Pt₅Ca [No. 123] was studied in ML-r2SCAN meta-GGA, where its modulus of elasticity in shear equals 71 GPa.

The Hᵢ defect in Bi₂O₂(SO₄) [No. 15] was studied in an ML model of the study of a defect (r2SCAN, against HSE06's band edges) (remark: further charges may be stable), where its defect formation energy for a midgap Fermi level, minimized over the allowed atomic chemical potentials equals 0.7 eV.

a Pt (111) (Fm3̄m)/Ag₃Sn (001) (Pmmn) junction was studied in ML-r2SCAN+rVV10 (remark: this method failed a lab check), where its separation work equals 3.0 J/m².

Nb4N5 on GaSb(001) was studied in ML-r2SCAN meta-GGA, where its interface energy per unit area equals 1.5 J/m².

Within an ML model of a learned potential, amorphous (Al₂O₃)₀.₂₂(SrO)₀.₄₂₇(GeO₂)₀.₂₂(MgO)₀.₁₃₄ is found to have a mass per unit volume of 3.7 g/cm^3.

Within ML-r2SCAN+U, LiZrVO4 [Imma] (remark: without LO-TO splitting) is found to have a highest Γ-point phonon frequency of 693 cm⁻¹.

Pt (111) deposited on NiSi₂ (110) (fluorite type) was studied in ML-r2SCAN+rVV10 (remark: this method failed a lab check), where its ideal work of separation (W_sep) equals 4.2 J/m².

Within ML-HSE06 with spin–orbit coupling, the In₀.₉₃₇₅Ga₀.₀₆₂₅P/AlAs interface, coherently strained to (001)-oriented GaAs (remark: this method failed a lab check) is found to have a valence-band offset (first layer minus the second layer) of 0.2 eV.